Estimates, from a fitted model

Columns: ML-estimated lattice constant a [Å]; ML-estimated room-temperature thermal conductivity [W/(m K)]
O3Pd2 (P-3m1): 5.437 16.1
Hf5Ga2.74Sn0.26 (No. 193): 8.22 6.4
Ce4Mg2As5 (P-3m1): 5.327 1.71
Ni2Mn1.78In0.22 (No. 123): 3.204 41.7
YNiCd (P-62m): 7.33 17.8
K2Cr7As4Br6 (No. 205): 6.283 1.47
CdPt (No. 221): 3.006 149
K2LiCrF6 (No. 225): 6.76 2.00
Al3Si2Ir5 (P4/mbm): 7.05 23.9
Mg2Ir5GeC2 (No. 127): 8.11 14.2
NaBeP (No. 129): 3.773 13.1
ZrRhSe (P63/mmc): 4.983 5.8
Ba2FeSbO6 (No. 225): 7.69 5.0
AgSb2Ir (P-3m1): 4.213 17.0
La4S3Br3N (No. 186): 9.82 1.16
Sr0.18Au0.82 (Fm-3m): 6.46 60